Values estimated by a neural network

When a film of D03 LaMg3(110) on fcc Au(110) is calculated with ML-r²SCAN+rVV10, the shortest interfacial contact distance is 2.65 Å.
When a film of tetragonal PbTiO3(100) on monoclinic NbSb2(10-1) is calculated with ML-r²SCAN+rVV10, the shortest interfacial contact distance is 2.34 Å.
We ran ML-r²SCAN+rVV10 on P4/nmm InBi(001) on P6/mmm NbB2(0001) and found that its shortest interfacial contact distance is 2.77 Å.
When a film of tetragonal NbP(001) on cubic GaP(110) is calculated with ML-r²SCAN+rVV10, the shortest interfacial contact distance is 2.46 Å.
We ran ML-r²SCAN+rVV10 on a film of fcc Ag(100) on bcc Li(110), coincidence cell 2 and found that its shortest interfacial contact distance is 2.62 Å.
When a film of β-Ta2N(10-10) on monoclinic TiS3(001) is calculated with ML-r²SCAN+rVV10, the shortest interfacial contact distance is 2.42 Å.
We ran ML-r²SCAN+rVV10 on a film of cubic HfRu(110) on CrB-type NiB(111) and found that its shortest interfacial contact distance is 2.19 Å.
When a film of hexagonal SrAgP(0001) on trigonal Sm2O2S(0001) is calculated with ML-r²SCAN+rVV10, the shortest interfacial contact distance is 2.55 Å.
When a film of fcc Au(100) on tetragonal MgF2(100) is calculated with ML-r²SCAN+rVV10, the shortest interfacial contact distance is 2.69 Å.
We ran ML-r²SCAN+rVV10 on a film of hexagonal Tb(10-10) on tetragonal CuGaS2(110) and found that its shortest interfacial contact distance is 2.61 Å.
When a film of hexagonal GaN(11-20) on monoclinic AlNbO4(20-1) is calculated with ML-r²SCAN+rVV10, the shortest interfacial contact distance is 1.94 Å.
When Fm-3m BaF2(110) on P213 FeSi(110) is calculated with ML-r²SCAN+rVV10, the shortest interfacial contact distance is 1.75 Å.
We ran ML-r²SCAN+rVV10 on a film of hexagonal NbN(10-10) on monoclinic LaNbO4(22-1) and found that its shortest interfacial contact distance is 1.94 Å.
When a film of orthorhombic Y3Ge4(001) on orthorhombic GeAsSe(001) is calculated with ML-r²SCAN+rVV10, the shortest interfacial contact distance is 2.68 Å.
We ran ML-r²SCAN+rVV10 on Fd-3m LaRu2(110) on Fm-3m SrO(100) and found that its shortest interfacial contact distance is 2.09 Å.
We ran ML-r²SCAN+rVV10 on a film of PbFCl-type CaHBr(001) on monoclinic ZnSiO3(110) and found that its shortest interfacial contact distance is 2.62 Å.
When Pnma Sr2Sn(001) on P-3c1 Mg4Nb2O9(0001) is calculated with ML-r²SCAN+rVV10, the shortest interfacial contact distance is 2.49 Å.
We ran ML-r²SCAN+rVV10 on a film of cubic AcH2(110) on cubic Lu2O3(110) and found that its shortest interfacial contact distance is 2.26 Å.
When a film of hexagonal WC(10-10) on cubic GaAs(100), coincidence cell 2 is calculated with ML-r²SCAN+rVV10, the shortest interfacial contact distance is 1.98 Å.
We ran ML-r²SCAN+rVV10 on a film of cubic V3Sb(100) on monoclinic InTaO4(110) and found that its shortest interfacial contact distance is 1.87 Å.
When a film of cubic ZrRu(111) on marcasite-type OsSb2(010) is calculated with ML-r²SCAN+rVV10, the shortest interfacial contact distance is 2.54 Å.
We ran ML-r²SCAN+rVV10 on a film of cubic CsBr(110) on orthorhombic In4Te3(010) and found that its shortest interfacial contact distance is 3.09 Å.
We ran ML-r²SCAN+rVV10 on a film of cubic ScPt3(100) on tetragonal Pd4S(110) and found that its shortest interfacial contact distance is 2.53 Å.
When a film of fcc Al(110) on spinel Mg2GeO4(110) is calculated with ML-r²SCAN+rVV10, the shortest interfacial contact distance is 1.78 Å.
We ran ML-r²SCAN+rVV10 on a film of fcc Al(110) on MnAsSe3(0001) [R-3] and found that its shortest interfacial contact distance is 2.48 Å.
We ran ML-r²SCAN+rVV10 on a film of cubic GaSb(100) on trigonal Si3N4(10-10) and found that its shortest interfacial contact distance is 1.90 Å.
We ran ML-r²SCAN+rVV10 on a film of tetragonal Mo2B(211) on monoclinic BiVO4(11-1) and found that its shortest interfacial contact distance is 1.91 Å.
We ran ML-r²SCAN+rVV10 on a film of tetragonal Sn(110) on fcc Au(100) and found that its shortest interfacial contact distance is 2.70 Å.
When a film of hexagonal Ti(0001) on tetragonal NaMgAs(001) is calculated with ML-r²SCAN+rVV10, the shortest interfacial contact distance is 2.70 Å.
We ran ML-r²SCAN+rVV10 on Fm-3m BaO(100) on Pbca HfO2(001) and found that its shortest interfacial contact distance is 2.04 Å.
We ran ML-r²SCAN+rVV10 on a film of cubic PbTe(100) on hexagonal Ta2GaC(0001) and found that its shortest interfacial contact distance is 2.79 Å.
We ran ML-r²SCAN+rVV10 on a film of tetragonal InGaAs2(001) [zincblende (100)] on orthorhombic OsAs2(101) and found that its shortest interfacial contact distance is 2.44 Å.